ML-r²SCAN+U gives Al2Mo4O9 in P321 a predicted E_gap of 3.14 eV.
ML-DFT (r2SCAN) predicts that Al12Zn5Cu5Pt2 in C2 has a plasma energy of 4.53 eV.
ML-r²SCAN with HSE06 band edges predicts that a Ge-on-N substitution (Ge_N) in Be3N2 in P-3m1 (remark: further charges may be stable) has a (-1/0) level relative to the valence band maximum of 2.51 eV.
an ML model of the study of a defect (r²SCAN+rVV10, against HSE06's band edges) gives the Ga interstitial (Ga_i) in Rb2HgS2 in R-3c (remark: further charges may be stable) a defect formation energy at mid-gap under the most favorable growth conditions of 2.12 eV.
an ML model of the study of adsorption in HSE06 (starting from r²SCAN's structures) predicts that the (001) RbSrFe3O6 surface in P21 has an E_ads of H2O (HSE06) of -0.97 eV.
ML-r²SCAN with HSE06 band edges gives the In self-interstitial (In_i) in GaIn2N3 in Cc (in the growth that favours it most) (remark: further charges may be stable) a defect formation energy E^f for a mid-gap Fermi level of 2.92 eV.
ML-r²SCAN+rVV10 with HSE06 band edges predicts that a film of Cu2HgSiS4(110) on Ag3AsS3(11-20) has a valence band offset ΔEv (positive if lower in Ag3AsS3) of -0.37 eV.
ML-DFT (r2SCAN) gives TaS2/SiGe(100) a γ_int of 0.51 J/m².
ML-HSE06 + SOC predicts that the CdSe/InP0.3125As0.6875 interface on a (110) GaSb substrate (remark: this method failed a lab check) has a valence band offset ΔEv (positive if lower in InAs0.6875P0.3125) of -0.74 eV.
ML-DFT (r2SCAN) predicts that Ti5Ta3N9 in P1 has a ΔHf of -1.63 eV/atom.
ML-DFT (r2SCAN) predicts that the (100) BaAlO3 surface in I4/mmm has a vacuum work function of 5.01 eV.
an ML model of the study of a defect (r²SCAN, against HSE06's band edges) gives a Sb-on-P substitution (Sb_P) in ZnGeP2 in I-42d (remark: further charges may be stable) a defect formation energy at mid-gap under the most favorable growth conditions of 0.62 eV.
ML-DFT (r2SCAN) gives the (0001) Cr3Cu2Ni19Ir4 surface in P3m1 a surface energy per unit area of 1.87 J/m².
ML-DFT (r2SCAN) gives La5In2Pb2Au3 in P4/mmm a rigidity modulus of 23.7 GPa.
ML-HSE06 with spin-orbit coupling where it matters, over all directions predicts that ZrSbO4 in P-1 has an electron effective mass m* of 1.08 m₀.
ML-DFT (r2SCAN) predicts that Al0.45In0.37Sn0.18O1.59 glass (remark: a learned potential made the glass) has an ε(0) of 12.5.
ML-DFT (r2SCAN) gives the (11-1) surface of HfGe2O6 in C2/c (from the bulk band edges) an IP of 8.68 eV.
ML-DFT (r2SCAN) predicts that Co42Ni3MoRh5 in P-62m has a predicted E_gap of 0.00 eV.
ML-hybrid DFT (HSE06) gives Si0.41La0.37Ta0.22OxNy glass (N/(N+O) = 0.23) (remark: a learned potential made the glass) a predicted gap with tail states of 4.10 eV.
ML-DFT (LDA) gives the (110) Ta6Ga2Pd9As surface in C2 a surface energy per unit area of 2.06 J/m².
ML-r²SCAN+D3 predicts that amorphous Ge26Sb28Se46 (remark: a learned potential made the glass) has a formation energy E_f of -0.09 eV/atom.
ML-DFT (r2SCAN) predicts that BaY2MgS5 in Ama2 has a ΔHf of -2.26 eV/atom.
ML-HSE06 + SOC predicts that GaP/In0.1875Al0.8125N on In0.08Ga0.92N(0001) (remark: this method failed a lab check) has a conduction band offset ΔEc (positive if lower in GaP) of 0.33 eV.
ML-DFT (r2SCAN) gives an amorphous SiO2–HfO2 dielectric stack whose scandium oxide interlayer contains 10.9×10¹⁴ cations per square centimetre (remark: a learned potential made the glass; this method failed a lab check; the HfO2 is largely crystalline) a ΔVT of -0.118 V.
an ML model of a dielectric-dependent hybrid + SOC predicts that PbTiO3/LaAl0.5Sc0.5O3 on KTaO3(001) (remark: this method failed a lab check) has a conduction band offset ΔEc (positive if lower in PbTiO3) of 2.82 eV.
ML-r²SCAN+rVV10 with HSE06 band edges predicts that N on Te's site in CsNaTe in P4/nmm (remark: further charges may be stable) has a (-1/0) level relative to the valence band maximum of 2.48 eV.
ML-DFT (r2SCAN) predicts that the (11-2) Rb8HfTi3Se9S3 surface in P-1 has an IP of 4.39 eV.
ML-DFT (r2SCAN) predicts that Y2Er7TiAs7O35 in I41/a has an isotope-pure κph at T = 300 K, averaged over directions (BTE, r2SCAN) of 3.6 W m-1 K-1.
ML-hybrid DFT (HSE06) gives MgGa4P4Se in I4/m an electronic dielectric constant of 8.0.
ML-r²SCAN+U predicts that NaInF3 in Pnma has an electron effective mass m* of 0.86 m₀.
ML-HSE06 + SOC gives In0.75Ga0.25As0.4375P0.5625/CdS0.6875Se0.3125 on ZnSe(001) (remark: this method failed a lab check) a valence band offset ΔEv (positive if lower in CdS0.6875Se0.3125) of 0.95 eV.
ML-hybrid DFT (HSE06) predicts that CdIn2S4 in P-42m has a predicted E_gap of 2.35 eV.